Predictions of a model fitted to DFT for possibly hypothetical materials (not calculations).

ML-r2SCAN run on Ca2ZnSe3 (C2/m), (10-1) surface finished: VBM depth below vacuum = 5.17 eV